1. Zn₂NpSi₂ in #139, (103) facet: ML-r²SCAN surface formation energy 0.90 J/m2
2. trigonal SnSe₂ (0001) grown on trigonal La₂O₃ (0001): ML-r²SCAN+rVV10 with HSE06 band edges valence band offset (SnSe₂ relative to La₂O₃) -0.04 eV
3. Sc₆TeO₁₂ in #148, interstitial O: ML-HSE06 (remark: further charges may be stable) (+1/0) defect level above the top of the valence band 1.07 eV
4. amorphous Sn40W28Zn24Ga8 oxide: ML-r²SCAN+rVV10 (remark: a learned potential made the glass) formation energy per atom -1.91 eV per atom
5. Cu3GeO2(AsO4)2 in P21/m, neutral Cu vacancy, Cu-rich: ML-r²SCAN formation enthalpy 3.73 eV
6. nickel tungsten oxide (NiWO₄) in #12, at 300 K: ML-r²SCAN+U lattice thermal conductivity κ_pure of isotopically pure material 6.2 W/(m·K)
7. VSe₂Br₂ bilayer: ML-r²SCAN+rVV10 (remark: this method failed a lab check) energy per unit area required to separate the layers 0.229 J/m2
8. PbHf₀.₅Ge₀.₅O₃/SrSnO₃, strained to SrSnO₃ (001): an ML model of a dielectric-dependent hybrid+SOC (remark: this method failed a lab check) valence band offset (PbHf₀.₅Ge₀.₅O₃ relative to SrSnO₃) 1.38 eV
9. film of Hf (0001) on Pb-terminated PbTiO₃ (100): ML-r²SCAN+rVV10 (remark: this method failed a lab check) reversible work per unit area to separate the interface into two free surfaces 1.73 J/m2
10. ZrGa2 on InAlP2(001): ML-r²SCAN interfacial energy σ 0.35 J/m2
11. crystalline IrNb in contact with a-Al₂O₃: ML-r²SCAN (remark: a learned potential made the glass) unrelaxed work of adhesion 3.34 J/m2
12. Ga₂PbI₆ in #146: ML-r²SCAN+rVV10 E_f -0.59 eV per atom